# ML estimates (not simulated directly)

When a film of niobium(110) on Sn-terminated strontium stannate (010) is calculated with ML-r²SCAN+rVV10 with HSE06 band edges, the electron barrier is 0.13 eV.

When a film of tantalum(110) on α-silicon nitride-type silicon nitride (101̄0) is calculated with ML-r²SCAN+rVV10 with HSE06 band edges, the electron barrier is 3.43 eV.

When a film of antimony(0001) on lithium metasilicate (100) is calculated with ML-r²SCAN+rVV10 with HSE06 band edges, the electron barrier is 4.39 eV.

We ran ML-r²SCAN+rVV10 with HSE06 band edges on a film of nickel monoaluminide (110) on α-cristobalite-type silica(001) and found that its electron barrier is 3.21 eV.

When a film of CuPd(110) on indium tantalate (1̄11) is calculated with ML-r²SCAN+rVV10 with HSE06 band edges, the electron barrier is 2.33 eV.

When a film of bismuth(0001) on gallium phosphate (011̄2) is calculated with ML-r²SCAN+rVV10 with HSE06 band edges, the electron barrier is 2.19 eV.

We ran ML-r²SCAN+rVV10 with HSE06 band edges on a film of platinum(001) on calcium fluoride (111) and found that its electron barrier is 4.92 eV.

When Au(111) on MgGa2O4(001) (spinel structure) is calculated with ML-r²SCAN+rVV10 with HSE06 band edges, the electron barrier is 2.26 eV.

When a film of cadmium(0001) on lanthanum scandate (001) is calculated with ML-r²SCAN+rVV10 with HSE06 band edges, the electron barrier is 2.39 eV.

We ran ML-r²SCAN+rVV10 with HSE06 band edges on a film of scandium trialuminide (111) on ceria(111) and found that its electron barrier is 0.70 eV.

We ran ML-r²SCAN+rVV10 with HSE06 band edges on a film of zirconium(0001) on YLF(112) and found that its electron barrier is 3.19 eV.

We ran ML-r²SCAN+rVV10 with HSE06 band edges on Ni(111) on ZnGa2O4(001) (spinel structure) and found that its electron barrier is 1.24 eV.

When a film of tungsten(110) on 4H-type silicon carbide (101̄0) is calculated with ML-r²SCAN+rVV10 with HSE06 band edges, the electron barrier is 1.54 eV.

We ran ML-r²SCAN+rVV10 with HSE06 band edges on a film of nickel(001) on strontium orthotitanate (001) and found that its electron barrier is 0.56 eV.

We ran ML-r²SCAN+rVV10 with HSE06 band edges on Co(0001) on Ta2O5(111) (B-type pentoxide structure) and found that its electron barrier is 1.12 eV.

We ran ML-r²SCAN+rVV10 with HSE06 band edges on a film of bismuth(0001) on lithium oxide (110) and found that its electron barrier is 4.28 eV.